Im-3 IrAs3(100) on P-3m1 Er2O2Se(0001) by ML-r²SCAN+rVV10 with HSE06 band edges (remark: 4f levels left out) → valence offset (film less substrate) 1.10 eV
IrAlTh3N5 (C2/m), (100) surface by an ML model of the study of adsorption in HSE06 (starting from r²SCAN's structures) → adsorption energy of H by HSE06 -0.65 eV
ordered Sn0.2Ge0.8Te0.8S0.2 (R3m, rhombohedral) by ML-r²SCAN → mean electron effective mass 0.236 m_e
Pd(100) slab (Pm-3n, cubic) by ML-r²SCAN → work function 5.10 eV
CaTiO3 (Pnma, orthorhombic), neutral Va_{Ca} defect, Ca-rich limit by ML-r²SCAN → formation energy 9.90 eV
PbSe(111) [Fm-3m]/BiVO4(010) [C2/c] heterostructure by ML-r²SCAN+rVV10 with HSE06 band edges → valence offset (film less substrate) 3.09 eV
VNi2 on ZnO(0001) by ML-r²SCAN → interface energy 0.26 J/m²
Cu(001)/Hf-terminated SrHfO3(101) (orthorhombic perovskite structure) stack by ML-r²SCAN+rVV10 (remark: this method failed a lab check) → work of separation 1.38 J/m²
diamond(001)–TiCu interface by ML-r²SCAN with HSE06 band edges (remark: this method failed a lab check) → electron barrier 3.82 eV
crystalline Zr3AlC4 deposited on a-Al2O3 by ML-r²SCAN (remark: a learned potential made the glass) → unrelaxed work of separation 2.93 J/m²
crystalline Zr3WN4 on amorphous HfSiO4 with 4.5 O/nm² between them by ML-r²SCAN (remark: a learned potential made the glass) → unrelaxed work of separation 3.46 J/m²
Li7I8 (C2/m) by ML-HSE06 → estimated band gap 2.36 eV
Sn3Pt deposited on a-ZrO2, interfacial oxygen 7 nm⁻² by ML-r²SCAN (remark: a learned potential made the glass; this method failed a lab check) → effective work function 4.79 eV
Mg2Bi2S3Se2(0001) slab (P-3m1, trigonal) by ML-r²SCAN+rVV10 → ionization energy 6.29 eV
Ag2S2O5 (C2), (101) surface, from the bulk band edges by ML-HSE06 → ionization energy 6.78 eV
Ta4VS8 (P63/mmc) by ML-PBEsol → phonon-limited resistivity at 300 K 97 μΩ cm